Surrogate-model predictions

Ge (Fd-3m), +1 state of interstitial Ta atoms, diamond-cubic by ML-estimated HSE06 -> migration barrier 1.57 eV
TiO2 (I41/amd), I on the O site paired with a O vacancy with charge +1, anatase by estimated r2SCAN -> rate-limiting migration barrier 2.83 eV
ZrO2 (P21/c), Cl on interstitial sites, q = +3, monoclinic by ML-estimated r2SCAN -> migration enthalpy 2.14 eV
LiTaO3 (R3c), Ru_i [+2], rhombohedral by surrogate HSE06 -> migration barrier 2.47 eV
BAs, La_B with a neighbouring V_B, q = +3, zinc-blende by surrogate r2SCAN -> hopping barrier for long-range diffusion 4.01 eV
SiO2, P in interstitial configuration with charge +3, α-quartz by estimated r2SCAN -> migration barrier 1.2 eV
SiC, Nb on Si moving with a neighbouring V_Si [-1], 3C by ML-predicted r2SCAN -> hopping barrier for long-range diffusion 4.52 eV
ZnTe (F-43m), Sn_int(+2), zinc-blende by surrogate HSE06 -> migration energy 1.07 eV
garnet Y3Al5O12, Sb_int^+1 by ML-predicted HSE06 -> hopping barrier for long-range diffusion 0.67 eV
MgO (Fm-3m), Sb migration by the interstitial mechanism, rock-salt, charge +1 by ML-predicted r2SCAN -> migration barrier 0.84 eV
Si2N2O (Cmc21), interstitial Cr diffusion, orthorhombic, charge 0 by ML-predicted HSE06 -> migration barrier 0.45 eV
silicon, +2 state of substitutional Sn on the Si sublattice diffusing with a Si vacancy by ML-estimated HSE06 -> migration barrier 1.73 eV
wurtzite BeO, +1 state of mobile interstitial Br by ML-r2SCAN -> activation energy for migration 1.67 eV
ZnSe, Re(i), q = +3, zinc-blende by ML-r2SCAN -> migration barrier 1.31 eV
bulk 2H-WSe2, Sn_i carrying total charge +2 by ML-predicted HSE06 -> energy barrier for diffusion (excluding formation) 1.53 eV
AlN, P on the Al site paired with a Al vacancy in the -1 charge state, wurtzite by ML-predicted r2SCAN -> migration barrier 3.43 eV
Ga2O3 (C2/m), Sr on Ga moving with a neighbouring V_Ga, q = -4, β-phase by ML-r2SCAN -> hopping barrier for long-range diffusion 2.39 eV
WS2, Nb(i) carrying total charge 0, bulk 2H by surrogate r2SCAN -> activation energy for migration 1.35 eV
Sc2O3 (Ia-3), Sb_int with charge +5, bixbyite by estimated r2SCAN -> migration barrier 2.4 eV
fcc Ag, Sn on the Ag site paired with a Ag vacancy by ML-r2SCAN -> rate-limiting migration barrier 0.63 eV
BN (P63/mmc), mobile interstitial Cr, q = +1, hexagonal by estimated HSE06 -> activation energy for migration 0.3 eV
Pt, N_Pt–V_Pt pair, fcc by ML-r2SCAN -> migration enthalpy 0.96 eV
θ-Al2O3, -4 state of vacancy-assisted Ag on Al sites (with V_Al) by surrogate r2SCAN -> migration energy 2.33 eV
In2O3 (Ia-3), C interstitial in charge state +2, bixbyite by estimated r2SCAN -> migration barrier 1.58 eV
HfO2, interstitial Sr [+2], monoclinic by ML-estimated r2SCAN -> migration barrier 2.45 eV
HfZrO4, Fe_i with charge +1, ordered ferroelectric by ML-HSE06 -> hopping barrier for long-range diffusion 1.94 eV
YOF (R-3m), interstitially diffusing Ru, q = +1, rhombohedral by surrogate r2SCAN -> migration barrier 2.12 eV
LaAlO3 (R-3c), Ga migration by the interstitial mechanism, rhombohedral, charge +1 by ML-HSE06 -> migration enthalpy 1.17 eV
Mo (Im-3m), boron migration by the vacancy mechanism, bcc, on Mo's site, paired with a vacancy of Mo by ML-estimated r2SCAN -> kinetic barrier to long-range diffusion 1.39 eV
GeO2 (P42/mnm), N migration by the interstitial mechanism, rutile, charge +3 by ML-estimated HSE06 -> activation energy for migration 1.24 eV
bulk 2H-MoS2, mobile interstitial Ta carrying total charge +2 by estimated HSE06 -> diffusion barrier 1.56 eV
SiGe, ordered as zinc blende (the real alloy is random), interstitially diffusing Ta carrying total charge +2 by surrogate r2SCAN -> migration barrier 2.12 eV